formula	space group	case	functional	remark	result
Zr3Hf9Gd16O48	P1, triclinic	-	ML-r2SCAN meta-GGA	-	F_vib(100 K) 58 meV atom⁻¹
TlAs3S2I6	P-1	-	ML-r²SCAN+rVV10	-	predicted Eg (direct) 1.9 eV
LiTaO5Te	P2_12_12_1, orthorhombic	-	ML-r2SCAN meta-GGA	-	maximum longitudinal piezoelectric modulus e 0.5 C m⁻²
ReBaO4F	C2/m, monoclinic	-	ML-r2SCAN meta-GGA	-	hole DOS mass mdh 19 m₀
Sm3KF10	Fm-3m, cubic	-	ML-r2SCAN meta-GGA	4f levels left out	dE_g/dP 23 meV/GPa
half-Heusler AlLiGe	-	-	ML-r2SCAN meta-GGA	-	maximum effective transverse piezoelectric coefficient e31,f 0.5 C m⁻²
Bi3InSn2Se8	C2/m	Sb on Sn's site, in the growth that favours it most	ML-r²SCAN+rVV10 with HSE06 band edges	further charges may be stable	charge-state 0 formation energy (EF at the VB maximum) 0.3 eV
GaAg2Mg3Sr3	P-62m, hexagonal	-	ML-r2SCAN meta-GGA	-	density 4.2 g/cm^3
AuPd4Ni	P4/mmm, tetragonal	-	ML-r2SCAN meta-GGA	-	Im ε_inter at ħω = 1.5 eV 26
In2RbAsCl5	Immm, orthorhombic	-	ML-HSE06 hybrid DFT	-	predicted energy gap including spin-orbit interaction 1.4 eV
Y6O7F5	C2, monoclinic	-	ML-r²SCAN+U shifted to the HSE06 gap	-	maximum theoretical PV efficiency for a 0.5-micrometer-thick absorber (direct absorption only) 0 %
Y2Te3	C2/m	-	ML-r2SCAN meta-GGA	-	F_vib(200 K) -15 meV atom⁻¹